Learned estimates of DFT results

ML-r2SCAN run on In2OF6 [Imm2] finished: volume per atom = 14.4 Å³/atom